Note: every value here is a machine-learned estimate of the named method's result; none was calculated or measured. Some random noise has been added.

For an interface holding an amount of S equivalent to 0.80 ML between Cu(001) and shcherbinaite-type V2O5(001) (remark: this method failed a lab check: a work of adhesion's change between two substrates), we find the ML-estimated r2SCAN+rVV10 relaxed separation work (lower of the values for leaving the impurity on the film or on the substrate) to be about 0.4 J/m².
The ML-estimated r2SCAN prediction for the interface segregation energy (lowest-energy interface site minus semiconductor bulk site) of a single N atom replacing Si located at the Si(111)/Pt2Si (ThH2 type) boundary (remark: an idealized interface) is about 0.6 eV.
ML-estimated HSE06 neutral-pair binding energy (positive when the pair is more stable than its separate neutral parts) for the Ni-on-B substitution as a nearest neighbour of an interstitial Co atom in bulk hexagonal BN: 2.9 eV.
If ML-estimated r2SCAN is used for an interface holding C at a coverage of 1/3 ML between Al3Sc(111) and rock salt-type HfC(001) (remark: not checked against measurements), the resulting work of adhesion (energy per area to part the interface into relaxed surfaces, leaving the impurity where the energy is lower) is 2.32 J/m2.
Note that the ML-estimated r2SCAN interface segregation energy (referenced to the dopant inside the semiconductor, negative if the best interface site attracts it) for substitutional Mg on the Si site in the interfacial region of amorphous Nb2O5/Si(001) (remark: an idealized interface; a learned potential made the glass) is -2.6 eV.
